Rough figures, taken from calculations and perturbed at random

polar orthorhombic HfO2, nearest-neighbor pair of a H_i interstitial and a nitrogen atom occupying an oxygen site by approximate HSE06 => +4/+2 charge-state transition energy above the VBM 1.34 eV
α-quartz SiO2 in P3221, C on the Si site paired with an extra, interstitial Cu atom by approximate HSE06 (remark: the host may rearrange around C_Si–Cu_i(-1); C_Si–Cu_i can rearrange into a lower defect) => 0/-1 thermodynamic level (from VBM) 5.52 eV